Within ML-r²SCAN shifted to the HSE06 gap, Na5NiO2Se (space group P4/mmm) is found to have an ideal solar cell efficiency for a 0.5 μm thick absorber with direct absorption only of 2.9 %.

Within ML-r²SCAN shifted to the HSE06 gap, lanthanum copper oxyselenide (LaCuOSe) (space group P4/nmm, no. 129) is found to have an ideal solar cell efficiency for a 0.5 μm thick absorber with direct absorption only of 6.6 %.

SrTiSi2O7 (space group C2, no. 5) was studied in ML-r²SCAN shifted to the HSE06 gap with spin–orbit coupling, where its ideal solar cell efficiency for a 0.5 μm thick absorber with direct absorption only equals 0.0 %.

Within ML-r²SCAN+rVV10 shifted to the HSE06 gap, K2H18C20S7 (space group P63/mmc, no. 194) is found to have an ideal solar cell efficiency for a 0.5 μm thick absorber with direct absorption only of 10.5 %.

Within ML-r²SCAN shifted to the HSE06 gap, RaRuF6 (space group R-3m, no. 166) is found to have an ideal solar cell efficiency for a 0.5 μm thick absorber with direct absorption only of 2.3 %.

C10H16Cl2V4O8 (space group P-1, no. 2) was studied in ML-r²SCAN+rVV10 shifted to the HSE06 gap, where its ideal solar cell efficiency for a 0.5 μm thick absorber with direct absorption only equals 2.9 %.

Cs2NaBiP2 (space group Ibam, no. 72) was studied in ML-r²SCAN+rVV10 shifted to the HSE06 gap, where its ideal solar cell efficiency for a 0.5 μm thick absorber with direct absorption only equals 23.4 %.

NiHfGe2O7 (space group C2, no. 5) was studied in ML-r²SCAN shifted to the HSE06 gap, where its ideal solar cell efficiency for a 0.5 μm thick absorber with direct absorption only equals 0.0 %.

FePtInO5 (space group P21, no. 4) was studied in ML-r²SCAN+U shifted to the HSE06 gap, where its ideal solar cell efficiency for a 0.5 μm thick absorber with direct absorption only equals 5.4 %.

Within ML-r²SCAN shifted to the HSE06 gap, KGaO2 (space group I41/amd) is found to have an ideal solar cell efficiency for a 0.5 μm thick absorber with direct absorption only of 0.0 %.

Cs14Tm3Ag7Bi4H42Au10 (space group I4/mmm, no. 139) was studied in ML-r²SCAN shifted to the HSE06 gap, where its ideal solar cell efficiency for a 0.5 μm thick absorber with direct absorption only equals 17.4 %.

Within ML-r²SCAN shifted to the HSE06 gap, In15GaO24 (space group R-3, no. 148) is found to have an ideal solar cell efficiency for a 0.5 μm thick absorber with direct absorption only of 3.2 %.

HfBi2S2O9 (space group P63) was studied in ML-r²SCAN shifted to the HSE06 gap, where its ideal solar cell efficiency for a 0.5 μm thick absorber with direct absorption only equals 0.1 %.

Within ML-r²SCAN+U shifted to the HSE06 gap, CaNiO(AsO4) (space group P-1) is found to have an ideal solar cell efficiency for a 0.5 μm thick absorber with direct absorption only of 22.0 %.

Within ML-r²SCAN shifted to the HSE06 gap, CsSn2(AsO4)3 (space group Pnnm) is found to have an ideal solar cell efficiency for a 0.5 μm thick absorber with direct absorption only of 0.0 %.

Within ML-r²SCAN shifted to the HSE06 gap, Cs3Tm(PO4)2 (space group I-4, no. 82) is found to have an ideal solar cell efficiency for a 0.5 μm thick absorber with direct absorption only of 0.0 %.

Within ML-r²SCAN+rVV10 shifted to the HSE06 gap, Ba2AuO2I (space group R-3m, no. 166) is found to have an ideal solar cell efficiency for a 0.5 μm thick absorber with direct absorption only of 0.3 %.

C10H7BF2 (space group P21/c, no. 14) was studied in ML-r²SCAN+rVV10 shifted to the HSE06 gap, where its ideal solar cell efficiency for a 0.5 μm thick absorber with direct absorption only equals 4.8 %.

Rb2KGaP2 (space group Ibam, no. 72) was studied in ML-r²SCAN+rVV10 shifted to the HSE06 gap, where its ideal solar cell efficiency for a 0.5 μm thick absorber with direct absorption only equals 19.6 %.

Ba2Rh6O11 (space group Pnnm) was studied in ML-r²SCAN shifted to the HSE06 gap, where its ideal solar cell efficiency for a 0.5 μm thick absorber with direct absorption only equals 11.2 %.

Within ML-r²SCAN+U shifted to the HSE06 gap, Th2TiO6 (space group P212121, no. 19) is found to have an ideal solar cell efficiency for a 0.5 μm thick absorber with direct absorption only of 0.0 %.

Si14H12CaN2O10 (space group P-1, no. 2) was studied in ML-r²SCAN+rVV10 shifted to the HSE06 gap, where its ideal solar cell efficiency for a 0.5 μm thick absorber with direct absorption only equals 0.1 %.

Within ML-r²SCAN+rVV10 shifted to the HSE06 gap, C12H17Cl3N2Pd (space group P-1, no. 2) is found to have an ideal solar cell efficiency for a 0.5 μm thick absorber with direct absorption only of 0.1 %.

sodium tetrachlorobismuthate (NaBiCl4) (space group I4mm, no. 107) was studied in ML-r²SCAN+rVV10 shifted to the HSE06 gap, where its ideal solar cell efficiency for a 0.5 μm thick absorber with direct absorption only equals 0.0 %.

Within ML-r²SCAN shifted to the HSE06 gap, calcium hydroxychloride (Ca(OH)Cl) (space group Pnma, no. 62) is found to have an ideal solar cell efficiency for a 0.5 μm thick absorber with direct absorption only of 0.0 %.

Within ML-r²SCAN shifted to the HSE06 gap, C4H9N (space group P21/c, no. 14) is found to have an ideal solar cell efficiency for a 0.5 μm thick absorber with direct absorption only of 0.0 %.

Within ML-r²SCAN shifted to the HSE06 gap, barium orthostannate (Ba2SnO4) (space group I4/mmm, no. 139) is found to have an ideal solar cell efficiency for a 0.5 μm thick absorber with direct absorption only of 0.0 %.

Na2SrCd2Cl8 (space group R-3m, no. 166) was studied in ML-r²SCAN shifted to the HSE06 gap, where its ideal solar cell efficiency for a 0.5 μm thick absorber with direct absorption only equals 0.0 %.

TmMg(MoO3)2Cl (space group P21/c, no. 14) was studied in ML-r²SCAN shifted to the HSE06 gap, where its ideal solar cell efficiency for a 0.5 μm thick absorber with direct absorption only equals 8.9 %.

Within ML-r²SCAN+rVV10 shifted to the HSE06 gap, Mg2SnTe3 (space group I-42d) is found to have an ideal solar cell efficiency for a 0.5 μm thick absorber with direct absorption only of 21.0 %.

Within ML-r²SCAN shifted to the HSE06 gap with spin–orbit coupling, CsPoO2(OH) (space group P-1, no. 2) is found to have an ideal solar cell efficiency for a 0.5 μm thick absorber with direct absorption only of 0.0 %.

Na2Se5 (space group P212121, no. 19) was studied in ML-r²SCAN+rVV10 shifted to the HSE06 gap, where its ideal solar cell efficiency for a 0.5 μm thick absorber with direct absorption only equals 26.8 %.